Machine-learning estimates for possibly hypothetical materials:

ML-r2SCAN predicts that Cu8 Ti2 W14 Zn5 (space group R$\bar{3}$m) has a lowest plasma frequency ω$_{p}$ of 2.1 eV.
ML-r2SCAN predicts that Au4 Mn2 Zr3 (space group C2/m) has a lowest plasma frequency ω$_{p}$ of 2.2 eV.
ML-r2SCAN gives B1 Be1 Ge3 Sn1 Zn1 (space group Cmc2$_{1}$) a lowest plasma frequency ω$_{p}$ of 1.7 eV.
ML-r2SCAN predicts that Au2 Ba8 Pd1 Zn1 (space group P2/m) has a lowest plasma frequency ω$_{p}$ of 1.7 eV.
ML-r2SCAN predicts that In1 Pd14 Sc1 (space group Amm2) has a lowest plasma frequency ω$_{p}$ of 3.2 eV.
ML-r2SCAN gives Th8GeSe3S4 (space group R-3m) a lowest plasma frequency ω$_{p}$ of 3.0 eV.
ML-r2SCAN predicts that Mg6 Sr1 Y5 (space group Immm) has a lowest plasma frequency ω$_{p}$ of 2.8 eV.
ML-r2SCAN gives Y3CoGe4Pt5Rh (space group Pm) a lowest plasma frequency ω$_{p}$ of 2.0 eV.